These calculated values have been blurred a little, so none is exact

crystal & symmetry & case & functional & pairing energy (isolated defects minus complex) for Al_Hf⁻ + Lu_Hf⁻ ⇌ (Al_Hf–Lu_Hf)²⁻ [eV] \\
\hline
monoclinic HfO2 & P21/c & Al on Hf's site next to Lu on Hf's site & approximate DFT-HSE06 & 0.21 \\